ScHf2Co3 [P4/mmm]
functional: ML-r2SCAN meta-GGA
interband ε2 (1.25 eV): 10.6

Nb2GeP [P63/mmc, No. 194]
functional: ML-r2SCAN meta-GGA
interband ε2 (1.25 eV): 27.5

Ba3ZnTe4O16 [C2/m, No. 12]
functional: ML-r2SCAN meta-GGA
vibrational free energy (200 K): 52.2 meV/atom

Cu-In compound Cu5In [Cmmm, No. 65]
functional: ML-r2SCAN meta-GGA
mean interband ε2 from 800 to 2500 nm: 9.8

C4H8Br2CoSe2 [C2/c, No. 15]
functional: ML-r2SCAN+rVV10
bulk over shear modulus: 1.93

Rb4SrTe6Pd3O27 [I4/mmm, No. 139]
functional: ML-r2SCAN meta-GGA
electron mass (in the ab plane): 0.69 m_e

K2Rb2ZrScTe6 [P-1]
functional: ML-r2SCAN+rVV10 and r2SCAN
hole Frohlich coupling: 2.36

rubidium manganese telluride (RbMnTe2) [I-4m2, No. 119]
functional: ML-r2SCAN meta-GGA
largest atomic moment: 4.2 μB